Rough figures, taken from calculations and perturbed at random

Compound; Symmetry; Case; Theory; Remark; Result
gallium nitride (GaN); -; defect pair of a nitrogen vacancy and a calcium dopant on a gallium site; approximate HSE06; -; binding energy (positive if they attract) (Ca_Ga(-1) + v_N(+1) → Ca_Ga–v_N(0)) 1.21 eV
zircon (ZrSiO4); -; defect pair of a silicon vacancy and a phosphorus dopant on a silicon site; approximate HSE06; "P_Si–v_Si can rearrange into a lower defect; some electrons of P_Si(-3) may be the host's own; v_Si can rearrange into a lower defect"; binding energy (positive if they attract) (Fermi level at the host's own trapped electron's level) -1.07 eV
cubic indium oxide; -; defect pair of a tungsten dopant on an indium site and a nitrogen dopant on an oxygen site; approximate HSE06; -; binding energy (positive if they attract) (N_O(+1) + W_In(+3) → N_O–W_In(+4)) -0.7 eV
4H-silicon carbide; -; defect pair of a silicon vacancy and a gallium dopant on a silicon site; approximate HSE06; "Ga_Si–v_Si(0) can rearrange into a lower defect; Ga_Si–v_Si can rearrange into a lower defect; v_Si can rearrange into a lower defect"; binding energy (positive if they attract) (between neutral defects) 0.45 eV
tetragonal germanium dioxide; -; defect pair of an oxygen vacancy and a nitrogen dopant on an oxygen site; approximate HSE06; -; binding energy (positive if they attract) (N_O(-1) + v_O(+2) → N_O–v_O(+1)) 1.56 eV
θ-alumina; -; defect pair of a silicon dopant on an aluminum site and a hafnium dopant on an aluminum site; approximate HSE06; -; binding energy (positive if they attract) (between neutral defects) 1.73 eV
IGZO (InGaZnO4); No. 10; defect pair of an indium vacancy and a tin dopant on a gallium site, ordered alloy structure; approximate HSE06; "Sn_Ga–v_In(0) can rearrange into a lower defect; Sn_Ga–v_In can rearrange into a lower defect; the host may rearrange around v_In(0)"; binding energy (positive if they attract) (between neutral defects) 1.92 eV
monoclinic hafnium oxide; No. 14; defect pair of a tungsten dopant on a hafnium site and a strontium dopant on a hafnium site; approximate HSE06; -; binding energy (positive if they attract) (Sr_Hf(-2) + W_Hf(0) → Sr_Hf–W_Hf(-2)) 0.1 eV
beta-silicon nitride; -; defect pair of interstitial hydrogen and an oxygen dopant on a nitrogen site; approximate HSE06; the host may rearrange around O_N–H_i(0); binding energy (positive if they attract) (O_N(+1) + H_i(-1) → O_N–H_i(0)) 2.74 eV
hafnon (hafnium silicate); -; defect pair of antisite silicon on the hafnium sublattice and a nitrogen dopant on an oxygen site; approximate HSE06; -; binding energy (positive if they attract) (N_O(+3) + Si_Hf(0) → N_O–Si_Hf(+3)) 3.97 eV
hexagonal lanthanum oxide; -; defect pair of a zirconium dopant on a lanthanum site and a fluorine dopant on an oxygen site; approximate HSE06; a level of F_O–Zr_La(-2) may be missing; binding energy (positive if they attract) (Fermi level at the conduction band's bottom) 0.9 eV
monoclinic zirconia; -; defect pair of a scandium dopant on a zirconium site and a nitrogen dopant on an oxygen site; approximate HSE06; N_O–Sc_Zr(+4) may not be converged; binding energy (positive if they attract) (N_O(+5) + Sc_Zr(-1) → N_O–Sc_Zr(+4)) 1.6 eV
germanium (Ge); -; defect pair of interstitial oxygen and nitrogen on a lattice site; approximate HSE06; -; binding energy (positive if they attract) (between neutral defects) 0.62 eV
indium phosphide (InP); -; defect pair of a selenium dopant on a phosphorus site and a sulfur dopant on a phosphorus site; approximate HSE06; -; binding energy (positive if they attract) (S_P(+1) + Se_P(+1) → S_P–Se_P(+2)) -0.22 eV
h-boron nitride; -; defect pair of antisite boron on the nitrogen sublattice and an aluminum dopant on a boron site; approximate HSE06; "Al_B–B_N(+4) may not be converged; B_N(+1) may not be converged"; binding energy (positive if they attract) (Fermi level at the valence band's top) 3.29 eV
diamond cubic Si; Fd-3m; vacancy of Si next to interstitial H; approximate HSE06; -; binding energy (positive if they attract) (Fermi level at mid-gap) 2.09 eV